Estimates for ideal, clean interfaces

We ran surrogate r2SCAN+rVV10 on Cmcm ScGe(111) on P63/mmc Ti3AlC2(0001) and found that its work of separation is 3.3 J/m². When monoclinic Co$_2$Al$_9$(001) grown on cubic RuAl(100) is calculated with surrogate r2SCAN+rVV10, the work of separation is 6.56 J/m². We ran surrogate r2SCAN+rVV10 on monoclinic Cu$_2$GeS$_3$(010) grown on tetragonal CuGaS$_2$(110) and found that its work of separation is 1.37 J/m². We ran surrogate r2SCAN+rVV10 on cubic TbHg(110) grown on orthorhombic ScGe$_2$(010) and found that its work of separation is 2.21 J/m². When cubic LaRh$_2$(100) grown on rhombohedral LaAlO$_3$(01$\bar{1}$2) is calculated with surrogate r2SCAN+rVV10 (remark: this method failed a lab check: work of separation), the work of separation is 3.07 J/m². When tetragonal MnIr(101) grown on rhombohedral PtTe(0001) is calculated with surrogate r2SCAN+rVV10, the work of separation is 1.69 J/m². When cubic Ti$_2$C(100) grown on tetragonal Sr$_2$ZnN$_2$(001) is calculated with surrogate r2SCAN+rVV10 (remark: this method failed a lab check: work of separation), the work of separation is 1.41 J/m². We ran surrogate r2SCAN+rVV10 on tetragonal RuO$_2$(100) grown on orthorhombic LaRhO$_3$(100) (remark: this method failed a lab check: work of separation) and found that its work of separation is 2.93 J/m². We ran surrogate r2SCAN+rVV10 on cubic K(111) grown on rhombohedral RbPrSe$_2$(0001) (remark: this method failed a lab check: work of separation) and found that its work of separation is 0.41 J/m². We ran surrogate r2SCAN+rVV10 on Pm-3n Mo3Ge(100) on Fm-3m Pb(100) and found that its work of separation is 2.34 J/m². When cubic Ge(110) grown on orthorhombic Sr$_2$Nb$_2$O$_7$(010) is calculated with surrogate r2SCAN+rVV10, the work of separation is 0.73 J/m². When tetragonal FePd(001) grown on orthorhombic AlO$_2$H(100) is calculated with surrogate r2SCAN+rVV10 (remark: this method failed a lab check: work of separation), the work of separation is 0.83 J/m². We ran surrogate r2SCAN+rVV10 on tetragonal W$_5$Si$_3$(110) grown on rhombohedral Bi(01$\bar{1}$2) and found that its work of separation is 2.19 J/m². When hexagonal Ti$_3$Al(0001) grown on orthorhombic Ca$_2$SnO$_4$(010) is calculated with surrogate r2SCAN+rVV10 (remark: this method failed a lab check: work of separation), the work of separation is 4.21 J/m². We ran surrogate r2SCAN+rVV10 on cubic Cu(110) grown on cubic SrMg(100) and found that its work of separation is 2.35 J/m². When cubic Cu(110) grown on tetragonal TaAs(103) is calculated with surrogate r2SCAN+rVV10, the work of separation is 2.36 J/m².